Properties predicted by machine learning.

Compound	Symmetry	Functional	Remark	Result
Cs16Mg3InSn2Bi7	P41	ML-r2SCANh	without LO-TO splitting	highest Γ-point phonon frequency 272 1/cm
interface of Si0.0625Ge0.9375 with In0.5Al0.3125Ga0.1875P, strained to InP (001)	-	ML-HSE06 + SOC	this method failed a lab check	conduction band offset of the second layer with respect to the first layer 0.50 eV